crystal	method	remark	result
β-Al1.25In0.25Ga0.5O3–β-Al1.5Ga0.5O3 heterointerface, strained to β-Al0.75Ga1.25O3 (001)	an ML model of a dielectric-dependent hybrid + spin-orbit coupling	this method failed a lab check	electron barrier from the first layer into the second 0.69 eV
amorphous silicon tantalum oxynitride (Si0.96Ta0.04O0.466N1.036)	ML-r2SCAN+rVV10	a learned potential made the glass	formation energy -1.58 eV/atom